Throughout this document, values are a machine-learned model's estimates of what the named functional would produce, not calculations or measurements. Some random noise has been added.

Going by estimated DFT-r2SCAN, the bulk-to-interface transfer energy (dopant energy at the best interface site minus that in the semiconductor) for an interstitial B atom located at the silicon(001)/Ti$_2$Ga$_3$ (relaxed from COD 1522704) boundary (remark: an idealized interface) should be -3.7 eV.
The value we adopt for the estimated DFT-r2SCAN interfacial work of separation of the silver(111)/rock salt-structured strontium oxide (001) boundary decorated with 1.4e15 O atoms per square centimetre (remark: not checked against measurements) is 1.06 J m⁻².
In estimated DFT-r2SCAN, the dopant segregation energy (positive if the dopant prefers the semiconductor interior to every interface site) associated with one vanadium atom in an interstitial position at the boundary between silicon(111) and a film of rhodium (remark: an idealized interface) is -1.6 eV.
Checked the estimated DFT-r2SCAN segregation energy (energy change on moving the dopant from inside the semiconductor to its most stable interface site) for the vanadium interstitial located at the silicon(110)/TaRh$_3$ boundary (remark: an idealized interface) and got -2.3 eV.
The estimated DFT-r2SCAN number for the segregation energy (best interface site versus semiconductor bulk, negative values favour pile-up) of one Zr atom in an interstitial position at the junction of a-SnO$_2$ and silicon(001) (remark: an idealized interface; a learned potential made the glass) is -5.3 eV.
This section concerns a Se–Pt defect pair (Se_O–Pt_Ti) in rutile titania, whose association energy (positive means attraction) for neutral defects in estimated DFT-HSE06 is 1.0 eV.
If estimated DFT-r2SCAN is used for Pt at an interstitial site at the interface of Sr$_5$Ge$_3$ (relaxed from COD 8101451) on SiGe(001) (remark: an idealized interface), the resulting best-site segregation energy is -2.2 eV.
According to estimated r2SCAN+rVV10, the relaxed work of separation (impurity left on the energetically preferred surface) for copper(001) deposited over O impurities at 1.0e15 cm⁻² on rock salt-structured titanium nitride (001) (remark: this method has passed no lab check, and failed one on pairs that react) equals about 2.5 J m⁻².
Entry for an interstitial Al atom at the Y$_3$Si$_5$/SiGe(110) interface (remark: an idealized interface): estimated DFT-r2SCAN segregation energy per atom (most stable interface position minus a position inside the semiconductor) = -2.5 eV.
Density functional theory with estimated r2SCAN+rVV10 puts the work of adhesion (energy per area to part the interface into relaxed surfaces, leaving the impurity where the energy is lower) for a film of lead(111) on Zr-terminated 211 MAX-structured zirconium tin carbide (0001) with an amount of O equivalent to 1.29 ML at the interface (remark: this method has passed no lab check, and failed one on pairs that react) at about 0.78 J m⁻².
The estimated r2SCAN+rVV10 value of the work of separation (relaxed separated slabs minus the joined interface, per unit area, with the impurity on its preferred side) for a film of silver(111) on Ti-terminated Mn5Si3-structured pentatitanium trisilicide (0001) with F at 0.43 monolayer coverage at the interface (remark: this method has passed no lab check, and failed one on pairs that react) is 1.0 J m⁻².
Question: For tantalum(110) deposited over a sheet density of 9.2e14 Ti atoms per cm² on Mn5Si3-structured pentatitanium trisilicide (10$\bar{1}$0) (remark: this method has passed no lab check, and failed one on pairs that react), what is the work of separation (relaxed separated slabs minus the joined interface, per unit area, with the impurity on its preferred side) in estimated r2SCAN+rVV10? Answer: about 4.0 J m⁻².
For W-terminated tungsten carbide-structured tungsten carbide (0001) covered first with 0.25 ML of N and then with ruthenium aluminide (110) (remark: not checked against measurements), the work of separation expected from estimated DFT-r2SCAN is about 3.6 J m⁻².
The estimated r2SCAN+rVV10 relaxed separation work for palladium(111) on wurtzite-structured zinc oxide (10$\bar{1}$0) with S impurities at 3.0e14 cm⁻² where the two meet (remark: this method failed a lab check: a work of adhesion's change between two substrates) is 0.68 J m⁻².
Estimated DFT-HSE06 puts the binding energy E_b for neutral pair from neutral constituents (energy released on pairing) for the Sc_{i}–Bi_{O} complex in quartz (silica) (P3_221) at 3.54 eV.
For the segregation energy of the N_Si substitutional defect in the interfacial region of a-In$_{0.8}$Nb$_{0.2}$O$_{1.7}$/silicon(001) (remark: an idealized interface; a learned potential made the glass), estimated DFT-r2SCAN yields -1.8 eV.
